Estimated by a model fitted to DFT

surrogate r2SCAN+rVV10 run on Fm-3m ScSb(100) on top of P63/mmc Ti3Al(0001) finished: ideal work of separation = 2.44 J/m²
surrogate r2SCAN+rVV10 run on P63cm GdInO3(11-20) on top of P6322 CaTa4O11(11-20) finished: ideal work of separation = 2.59 J/m²
surrogate r2SCAN+rVV10 run on Pnma Cr3C2(001) on top of R-3m Ge4As2Te7(0001) (remark: this method failed a lab check: work of separation) finished: ideal work of separation = 2.21 J/m²
surrogate r2SCAN+rVV10 run on Im-3m Na(100) on top of I41/amd WB(001) finished: ideal work of separation = 1.39 J/m²
surrogate r2SCAN+rVV10 run on Pnma MoGe2(001) on top of C2/c BiVO4(110) (remark: this method failed a lab check: work of separation) finished: ideal work of separation = 1.46 J/m²
surrogate r2SCAN+rVV10 run on R-3m Bi(0001) on top of Im-3m Cs(111) finished: ideal work of separation = 0.48 J/m²
surrogate r2SCAN+rVV10 run on Pm-3m HoMg(110) on top of P-4m2 HgCdTe2(112) [zincblende (110)] (remark: this method failed a lab check: work of separation) finished: ideal work of separation = 1.92 J/m²
surrogate r2SCAN+rVV10 run on Im-3m Cs(111) on top of Fm-3m HfB12(111) finished: ideal work of separation = 1.18 J/m²